A fitted model's guesses for materials that may not exist (not first-principles results):

Within ML-r2SCAN+rVV10, Bi2 K3 La1 S6 (C2, monoclinic) is found to have a bulk modulus of 39.3 GPa.